1. MgV2O2F6 in P1: ML-r2SCAN+U and HSE06 ε_∞ 2.63
2. MgNi(BO3)2 in R-3: ML-HSE06, on the structure from r2SCAN ε_∞ 5.06
3. Hg2Zn2OF6 in Fd-3m: ML-HSE06 ε_∞ 3.07
4. Mg2VCd4Te6Se4 in P21: ML-r2SCAN ion-clamped dielectric constant (r²SCAN) 7.95
5. LiHgPO4 in Cc: ML-HSE06, on the structure from r2SCAN+U ε_∞ 3.13
6. LiPaUO6 in C2/m: ML-r2SCAN ion-clamped dielectric constant (r²SCAN) 5.11
7. Na5AlO4 in I-4: ML-r2SCAN ion-clamped dielectric constant (r²SCAN) 2.53
8. WMoO6 in P2_1/c: ML-HSE06, on the structure from r2SCAN+U ε_∞ (HSE06) 5.52
9. Li2AlBS4 in I-4: ML-r2SCAN ion-clamped dielectric constant (r²SCAN) 4.45
10. K3CaTl4Cd6F21 in C2: ML-HSE06 ε_∞ 2.56
11. CsMgInGa2F10 in Cmc21: ML-r2SCAN ε_∞ 2.43
12. Ca5SnSe6 in C2/m: ML-r2SCAN ε_∞ 6.02
13. Sr2Sc7B7P2O28 in P-1: ML-HSE06 ε_∞ 3.21
14. SbTeSe4 in P-1: ML-r2SCAN ion-clamped dielectric constant (r²SCAN) 12.1
15. Ca2NVO6 in P2_1/c: ML-r2SCAN+U and HSE06 ε_∞ 3.70
16. AgBi5S8 in C2/m: ML-r2SCAN ion-clamped dielectric constant (r²SCAN) 11.9
17. Sr2Nb6Sn4Ge3Ir6 in Pm: ML-r2SCAN ε_∞ 18.5
18. KGa2RuO6 in Cmcm: ML-HSE06 ε_∞ 3.92
19. Ag2HgSiS4 in Pmn2_1: ML-r2SCAN ε_∞ 6.75
20. calcium pyrovanadate in C2/c: ML-HSE06 ε_∞ 3.20
21. Bi4V2O11 in C2: ML-HSE06 ε_∞ 4.98
22. Ca2YMoO6 in Cc: ML-HSE06 ε_∞ 4.20
23. Cs2CdAl4O14·2H2O in P-1: ML-HSE06 ε_∞ 2.27
24. ScAg3Fe4O12 in Im-3: ML-r2SCAN+U and HSE06 ε_∞ 8.3
25. Rb2Tl3HSe4O13 in P-1: ML-r2SCAN ε_∞ 3.30
26. AgBS2 in I-42d: ML-HSE06, on the structure from r2SCAN+rVV10 ε_∞ (HSE06) 6.64
27. Na4ThMo4O16 in Pna2_1: ML-HSE06 ε_∞ 3.03
28. Cs2PtC2 in P-3m1: ML-HSE06 ε_∞ 5.51
29. Sr3Ga2Ge3O12 in Ia-3d: ML-r2SCANh ε_∞ 3.40
30. NiRuF6 in R-3: ML-r2SCAN+U+rVV10 and HSE06 ε_∞ 2.83
31. Ta5Bi9Sb6O35 in C222_1: ML-HSE06 ε_∞ 5.52
32. SrLi2CaC6N6O6 in Pm: ML-r2SCAN ion-clamped dielectric constant (r²SCAN) 2.90